formula	space group	method	room-temperature resistivity [μΩ-cm]
Mg3Ag2Ge2Sb3As3	Cc, monoclinic	ML-r²SCAN	76
Sc5SiSe5	C2/m, monoclinic	ML-GGA-PBEsol	27
Ti6Be2BCo6	R-3m, rhombohedral	ML-r²SCAN	80
FeNbGa12	C2	ML-r²SCAN	70
YNbCu8Sn	Pm	ML-r²SCAN	43
Y3SrSe2	Immm, orthorhombic	ML-GGA-PBEsol	65
Sn2S3	P-3m1	ML-GGA-PBEsol	72
Sr4Zn11Ge3Pt4	Imm2, orthorhombic	ML-GGA-PBEsol	49
GaZr6N4	Cmcm, orthorhombic	ML-r²SCAN	63
Ti2NiSe2S	R-3m, rhombohedral	ML-r²SCAN	109
CaYGe2	Amm2, orthorhombic	ML-r²SCAN	43
Pd5GaSi	P4/mmm	ML-PBEsol with spin–orbit coupling	11
Mn4TiPt5	I4/mmm, tetragonal	ML-r²SCAN	19
Pd2Al3	P63cm, hexagonal	ML-r²SCAN	9
Sr6Ca2La	P-1	ML-GGA-PBEsol	69
IrMn2	Pa-3, cubic	ML-PBEsol with spin–orbit coupling	73